Neither calculated nor measured, every value below is a machine-learned model's estimate of what the named method would find. Some random noise has been added.

Estimated HSE06 predicts the defect-pair binding energy (all species neutral, positive for attraction) for In2O3 (Ia-3) with the C-on-O substitution sitting right next to the Zn interstitial to be 2.32 eV.
For a system consisting of W at an interstitial site directly beside the N_Ge substitutional defect in germanium, the estimated HSE06 binding energy (energy released when two neutral defects form a neutral pair) is 3.1 eV.
Going by estimated r2SCAN, the relaxed work of separation (impurity left on the energetically preferred surface) for the K(110)/N-ended Ta2N(0001) (ε-Fe2N structure) junction incorporating a sheet density of 1.2e15 Zr atoms per cm² (remark: not checked against measurements) should be 1.0 J/m2.
Result for a vacant site bordered by two S in substitutional positions in Si with one Ru atom in an interstitial position attached (remark: all defects neutral), estimated HSE06 level, binding energy of the added interstitial: 2.41 eV.
For a system consisting of a single Zn interstitial placed at the VIr-on-SiGe(001) interface (remark: an idealized interface), the estimated r2SCAN minimum segregation energy (interface minus semiconductor interior, at the most favourable site) is about -2.3 eV.
Density functional theory with estimated r2SCAN puts the interface segregation energy (lowest-energy interface site minus semiconductor bulk site) for Al at an interstitial site placed at the BaGe6-on-Si(001) interface (remark: an idealized interface) at -3.1 eV.
The binding energy (cost of moving the two defects far apart, all species neutral) for the first-neighbour pair formed by Fe at an interstitial site and a substitutional vanadium atom in Ge (Fd-3m), according to estimated HSE06, is 1.7 eV.
Entry for the TiN(001)/rhenium diboride-type ReB2(11-20) interface after the addition of an amount of F equivalent to 0.38 ML (remark: this method has passed no lab check, and failed one on pairs that react): estimated r2SCAN+rVV10 relaxed work of separation (impurity left on the energetically preferred surface) = about 0.98 J/m².
[estimated r2SCAN] The interfacial work of separation (both surfaces relaxed, impurity retained by the one that binds it more strongly) for the interface between Al(001) and TiSi2(001) (C49 structure) containing H at an areal density of 12.7 nm^-2 (remark: not checked against measurements) is 0.67 J/m².
We consider the complex formed when the Pt_i defect joins the dopant-decorated vacancy Sn2V in Si (Fd-3m), for which the estimated HSE06 trap binding energy (last interstitial only, all species neutral, positive if trapped) is 3.54 eV.
Property: segregation energy (minimum dopant energy over interface sites minus its energy within the semiconductor); system: the Cu_i defect at the interface of Pt on Si(110) (remark: an idealized interface); estimated r2SCAN value: -1.7 eV.
For La2O3 containing the Fe-on-La substitution and the La monovacancy as nearest neighbours, the defect-pair binding energy (all species neutral, positive for attraction) at the estimated HSE06 level of theory is 0.94 eV.
We report the estimated r2SCAN segregation energy for one C atom in an interstitial position at the boundary between Si(111) and a film of AgZn (remark: an idealized interface) as about -2.2 eV.
The estimated r2SCAN+rVV10 value of the relaxed work of separation for the Ni(001)/N-ended ε-TaN-type TaN(11-21) boundary decorated with an amount of O equivalent to 0.24 ML (remark: this method has passed no lab check, and failed one on pairs that react) is 2.1 J/m².
The estimated r2SCAN+rVV10 data give the interfacial work of separation for Y(0001)/Ta-ended Ta2B(001) (CuAl2 structure) with 12.7 H atoms per square nanometre between film and substrate (remark: this method has passed no lab check, and failed one on pairs that react) as 2.2 J/m².
Note that the estimated r2SCAN bulk-to-interface transfer energy (dopant energy at the best interface site minus that in the semiconductor) for Bi on the Si sublattice where NbB2 meets Si(110) (remark: an idealized interface) is about -1.78 eV.
For an overlayer of Cr(110) on Ta-ended TaN(0001) (tungsten carbide structure) with Mn at a dose of 1.1e15 cm^-2 at the buried interface (remark: not checked against measurements), the work of separation (relaxed, with the impurity staying on whichever surface gives the lower energy) at the estimated r2SCAN level of theory is 5.3 J/m2.
